A fitted model's guesses for known or invented materials (not simulated directly):

Hf3ZrNi9Ge2Ir in P4/m was studied in ML-r2SCAN meta-GGA, where its ΔE_f equals -0.52 eV atom⁻¹.